Rough figures, taken from calculations and perturbed at random

approximate HSE06 run on α-Al2O3, substitutional Ga on the Al sublattice next to Mg substituting for Al finished: energy gain upon Ga_Al(+1) + Mg_Al(+1) → Ga_Al–Mg_Al(+2) = -0.13 eV
approximate HSE06 run on 4H-SiC, N_C-Ti_Si pair finished: binding energy (positive if they attract) (N_C(+1) + Ti_Si(0) → N_C–Ti_Si(+1)) = 0.61 eV
approximate HSE06 run on zinc-blende InP, complex of S on the P sublattice and the In monovacancy at nearest-neighbour separation (remark: S_P–v_In can rearrange into a lower defect; v_In can rearrange into a lower defect) finished: binding energy (positive if they attract) (S_P(+1) + v_In(-2) → S_P–v_In(-1)) = 1.46 eV
approximate HSE06 run on α-GaN, B_Ga-Si_Ga complex finished: binding energy at E_F = the valence band's top = 0.01 eV
approximate HSE06 run on fluorite CaF2, Na_Ca-V_Ca pair finished: binding energy of the complex formed via Na_Ca(-1) + v_Ca(-1) → Na_Ca–v_Ca(-2) = -0.42 eV
approximate HSE06 run on monoclinic ZrO2, Sr on Zr's site next to Y on Zr's site (remark: the host may rearrange around Sr_Zr–Y_Zr(-1); the host may rearrange around Sr_Zr(0)) finished: binding energy (attraction positive) for Sr_Zr(0) + Y_Zr(-1) → Sr_Zr–Y_Zr(-1) = 0.32 eV
approximate HSE06 run on crystalline InGaZnO4, with Ga and Zn ordered in rows, interstitial F next to interstitial F (remark: F_i can rearrange into a lower defect) finished: fixed-charge binding energy (q = -2) = 0.88 eV
approximate HSE06 run on bixbyite In2O3, complex of an interstitial O atom and the O interstitial at nearest-neighbour separation finished: complex binding energy for total charge +2 = -0.69 eV
approximate HSE06 run on SiGe, ordered as zinc blende (the real alloy is random), gallium at a silicon site next to tin substituting for germanium (remark: Sn_Ge(0) can rearrange into a lower defect) finished: binding energy (positive if they attract) (Ga_Si(-1) + Sn_Ge(0) → Ga_Si–Sn_Ge(-1)) = 0.1 eV
approximate HSE06 run on HfZrO4 in Pc, La_Zr substitutional defect in the first coordination shell of a single Al atom replacing Hf, an ordered alloy (remark: Al_Hf–La_Zr can rearrange into a lower defect) finished: binding energy evaluated at the conduction band's bottom = 0.21 eV
approximate HSE06 run on silicon, vacancy on the Si sublattice immediately neighbouring Te on the Si sublattice (remark: the host may rearrange around v_Si(-2)) finished: energy gain upon Te_Si(0) + v_Si(-2) → Te_Si–v_Si(-2) = 2.42 eV
approximate HSE06 run on beta-Ga2O3 in C2/m, Fe on Ga's site next to Li on Ga's site finished: binding energy (positive if they attract) (Fe_Ga(0) + Li_Ga(0) → Fe_Ga–Li_Ga(0)) = 0.2 eV
approximate HSE06 run on zinc-blende CdTe, V_Cd-V_Te complex finished: binding energy (positive if they attract) (v_Cd(-2) + v_Te(+2) → v_Cd–v_Te(0)) = 1.95 eV
approximate HSE06 run on monoclinic HfO2, complex of the Sn-on-Hf substitution and F on the O sublattice at nearest-neighbour separation finished: charge-neutral pair binding energy = 1.05 eV
approximate HSE06 run on wurtzite ZnO in P63mc, Sn_Zn substitution beside substitutional Cu on the Zn sublattice finished: neutral-state association energy = 0.74 eV
approximate HSE06 run on zinc-blende GaP, Mg atom occupying a Ga site paired with S at a P site finished: binding energy of the 0 complex = 0.55 eV